| compound | method | unrelaxed work of separation [J/m²] |
|---|---|---|
| TiN(100)–ML WSi$_2$N$_4$ interface | ML-r2SCAN+rVV10 | 0.5 |
| Cd(10$\bar{1}$0)–ML Bi$_2$Se$_3$ interface | ML-r2SCAN+rVV10 | 0.5 |
| 1T-TaS$_2$–ML SnSe$_2$ interface | ML-r2SCAN+rVV10 | 0.3 |
| NbC(100)–ML ZrSe$_3$ interface | ML-r2SCAN+rVV10 | 1.2 |
| Mo(110)–ML MoSe$_2$ interface | ML-r2SCAN+rVV10 | 1.6 |
| Cr(110)–ML SnS interface | ML-r2SCAN+rVV10 | 4.2 |
| monolayer GeS on IrO2(110) | ML-r2SCAN+rVV10 | 2.8 |
| TiSe$_2$–ML SnSe$_2$ interface | ML-r2SCAN+rVV10 | 0.2 |
| monolayer PdS2 on Co(0001) | ML-r2SCAN+rVV10 | 2.2 |
| Cu(100)–ML SnO interface | ML-r2SCAN+rVV10 | 1.2 |
| monolayer phosphorene on In(001) | ML-r2SCAN+rVV10 | 0.5 |
| monolayer PtSe2 on Ga(010) | ML-r2SCAN+rVV10 | 0.9 |